Machine-learned estimates follow: all values approximate what the named method would give, and none is a calculation or measurement. Some random noise has been added.

Entry for the W_i defect where ZrN (rock salt) meets Ge(001) (remark: an idealized interface): surrogate r2SCAN segregation energy per atom (most stable interface position minus a position inside the semiconductor) = about -2.71 eV.
The surrogate r2SCAN prediction for the interfacial dopant segregation energy of MoN (rock salt) on Si(001) with a single Mn interstitial at the interface (remark: an idealized interface) is -1.09 eV.
Surrogate HSE06 predicts the pair binding energy for neutral defects (positive = bound) for the Zn_Ge–Na_Si pair in zinc-blende Si0.5Ge0.5 (#216, atomically ordered alloy) to be 1.63 eV.
Note that the surrogate r2SCAN work of adhesion (energy per area to part the interface into relaxed surfaces, leaving the impurity where the energy is lower) for PdCoO₂(011̄2) coated with Pt(001), with Al at 0.44 monolayer coverage at the boundary (remark: not checked against measurements) is about 2.2 J/m².
For a pair made of a silver-for-silicon substitution and an oxygen-for-silicon substitution (Ag<sub>Si</sub>–O<sub>Si</sub>) in zinc-blende Si<sub>0.5</sub>Ge<sub>0.5</sub> (ordered alloy structure), the E<sub>bind</sub> for neutral defects (energy released on pairing) at the surrogate HSE06 level of theory is 1.1 eV.
In the case of Pd(111) on VB(111) with Zr impurities at 5.7e14 cm⁻² trapped beneath the film (remark: this method has passed no lab check, and failed one on pairs that react), the work of separation (relaxed separated slabs minus the joined interface, per unit area, with the impurity on its preferred side) from surrogate r²SCAN+rVV10 is about 3.5 J/m².
The relaxed film-substrate work of separation that surrogate r2SCAN assigns to In(101) bonded to Al-terminated V₂AlC(0001) with 3.1e14 S atoms per square centimetre in between (remark: not checked against measurements) is 0.3 J/m².
